Estimates for ideal, clean interfaces

- barium(110) deposited on Si-terminated trivanadium silicide (111) (A15 type): ML-r2SCAN+rVV10 (remark: this method has passed no lab check, and failed one on pairs that react) work of separation 1.85 J/m²
- Pm-3m Ni3Ge(111) on Pm-3m HoRh(111): ML-r2SCAN+rVV10 work of separation 3.48 J/m²